# Estimates from a network trained on simulations for materials that may not exist

With ML-r2SCAN+rVV10, we obtain for SrLa3Y3Se8 (R-3m) a stiffness matrix element C12 of 31 GPa.
With ML-r2SCAN+U shifted to the HSE06 gap, we obtain for Mg6Mn2ZnBi3O18 (R3) a direct absorption onset at α = 10 μm⁻¹ of 2.47 eV.
Calculations on Ca2In2Se2Te3 (P-3m1) with ML-r2SCAN+rVV10 and r2SCAN yield a total infrared intensity of 1998 km/mol.
With ML-r2SCAN, we obtain for Sc2SnAu3 (P4mm) a shear-wave speed c_s of 1.80 km s⁻¹.
With ML-r2SCAN+rVV10 and r2SCAN, we obtain for AgCd2AlS4 (I-42m) a hole effective mass including the polaron correction of 1.38 m_0.
Calculations on KCuMnCl6 (C2) with ML-r2SCAN+U yield a mass density of 2.56 g cm⁻³.
With ML-r2SCAN+rVV10, we obtain for Ba2AlAsTe5 (Cmc2_1) a predicted minimum direct band gap of 1.43 eV.
With ML-r2SCAN, we obtain for Ca3Ag2Zn2 (C2/m) an imaginary part of the dielectric function at 633 nm of 8.9.
Calculations on FrCrW2O8 (P-3m1) with ML-r2SCAN+U shifted to the HSE06 gap yield a refractive index for 589 nm light polarised normal to the c axis of 1.84.
Calculations on HfZr12Zn3 (P4/mmm) with ML-r2SCAN yield an atomization energy per atom of 5.02 eV per atom.
Calculations on La2Mg3Au2In (Cm) with ML-r2SCAN yield an optical reflectivity R at 450 nm of 59.8 %.
With ML-r2SCAN, we obtain for Gd10Lu3Y3O24 (R-3) a maximum local moment m_max of 7.0 μB.